Estimates from a network trained on simulations for known or invented materials (not first-principles results).

We ran ML-DFT (r2SCAN) on Li2Pd3O4 (space group Immm) (300 K) and found that its percentage contribution of four-phonon processes to the scattering of heat-carrying phonons is 6.4.

When the (111) surface plane of V4NiP (space group P4/mcc) is calculated with ML-DFT (r2SCAN), the isotropic surface stress f (tensile positive) is 1.73 N/m.

We ran ML-DFT (r2SCAN) on KVO3 (space group P4/mbm) and found that its electron effective mass in the ab plane is 6.2 m0.

We ran ML-hybrid DFT (HSE06) on CaGeRuO5 (space group Aea2) and found that its reflectance in the transparent region below the gap is 0.149.

We ran ML-DFT (r2SCAN) on BaMg2V2O8 (space group R-3) and found that its hole polaron binding energy is 323 meV.

We ran ML-r²SCAN+U and HSE06 on Mg5V2O12 (space group Pmn2_1) and found that its energy harvesting figure of merit in the optimum orientation is 3.40 GPa.

When Sr6Ta2Fe4PbO18 (space group R3m) is calculated with ML-r²SCAN shifted to the HSE06 gap, the linear absorption coefficient (direct transitions, 589 nm) is 0.0 per μm.

We ran ML-r²SCAN+rVV10 and r²SCAN on Li3AlGaSiAgTe7 (space group I-4) and found that its conduction-band polaron binding energy is 18 meV.